Surrogate-model predictions

compound, method, remark, result
Fm3̄m RbCl(110)/P6₃/mmc BN(0001), ML-predicted r2SCAN+rVV10, -, interface separation energy 0.2 J m-2
Pm3̄m YPt₃(110)/R3̄m KNdS₂(101̄4), ML-predicted r2SCAN+rVV10, this method failed a lab check: work of separation, interface separation energy 1.8 J m-2
Fm-3m ScSe(100) on F-43m TbNiSb(100), ML-predicted r2SCAN+rVV10, this method failed a lab check: work of separation, interface separation energy 1.4 J m-2
Cmcm TiSi₂(001)/P6₃/mmc Mg(0001), ML-predicted r2SCAN+rVV10, -, interface separation energy 1.8 J m-2
R3̄ TiNb₃O₆(101̄1)/P6/mmm Li₃N(101̄0), ML-predicted r2SCAN+rVV10, -, interface separation energy 2 J m-2
Fd3̄m NdPt₂(110)/P6/mmm LaCu₂(101̄1), ML-predicted r2SCAN+rVV10, -, interface separation energy 2.8 J m-2
I4/mmm Bi₂O₂Se(112)/P3̄m1 ZrSe₂(0001), ML-predicted r2SCAN+rVV10, -, interface separation energy 0.4 J m-2
P3̄1m Ta₂N(101̄0)/P3̄m1 SnS₂(0001), ML-predicted r2SCAN+rVV10, this method failed a lab check: work of separation, interface separation energy 2.5 J m-2
P6₃/mmc BN(0001)/Pbcm TlF(100), ML-predicted r2SCAN+rVV10, -, interface separation energy 0.3 J m-2
Pm3̄m NiAl(110)/R3̄m PdCoO₂(011̄5), ML-predicted r2SCAN+rVV10, -, interface separation energy 2.8 J m-2
P63/mmc MgMoN2(10-10) on Pnnm OsAs2(010), ML-predicted r2SCAN+rVV10, -, interface separation energy 1.9 J m-2
R3̄m MoB₂(011̄2)/Fd3̄m Bi₂Ru₂O₇(111), ML-predicted r2SCAN+rVV10, -, interface separation energy 2.8 J m-2
R3̄m Al₄C₃(0001)/Pa3̄ RuTe₂(111), ML-predicted r2SCAN+rVV10, -, interface separation energy 0.6 J m-2
AgMg(110) on SrF2(110) (fluorite structure), ML-predicted r2SCAN+rVV10, this method failed a lab check: a work of adhesion's change between two substrates, work of interfacial separation per unit area 0.5 J m-2
I4/mcm CuAl₂(110)/Pm3̄m BaZrO₃(100), ML-predicted r2SCAN+rVV10, this method failed a lab check: work of separation, interface separation energy 1.4 J m-2
R3̄m RbYS₂(101̄4)/R3̄m SrZrN₂(101̄4), ML-predicted r2SCAN+rVV10, -, interface separation energy 0.6 J m-2
R-3m Bi2Se3(0001) on R-3m KDyS2(0001), ML-predicted r2SCAN+rVV10, -, interface separation energy 0.3 J m-2
I4/mcm Pt₃Ge(211)/P6/mmm YbSi₂(101̄1), ML-predicted r2SCAN+rVV10, -, interface separation energy 3.2 J m-2
P6₃/mcm Zr₅Al₃C(101̄0)/F4̄3m ZnSe(100), ML-predicted r2SCAN+rVV10, this method failed a lab check: work of separation, interface separation energy 1.9 J m-2
Fm3̄m Rh(110)/Pm3̄m ErMg(111), ML-predicted r2SCAN+rVV10, -, interface separation energy 4.7 J m-2
I-42d AgGaTe2(110) on F-43m YNiSb(110), ML-predicted r2SCAN+rVV10, -, interface separation energy 1.6 J m-2
P6/mmm FeSn(10-10) on P63/mmc Nb2GaC(0001), ML-predicted r2SCAN+rVV10, -, interface separation energy 3.6 J m-2
P63/mmc ZrNi3(10-10) on P-421m BaSe3(100), ML-predicted r2SCAN+rVV10, this method failed a lab check: work of separation, interface separation energy 2.7 J m-2
R3̄m RbNdSe₂(101̄4)/Cmce KO(110), ML-predicted r2SCAN+rVV10, -, interface separation energy 0.6 J m-2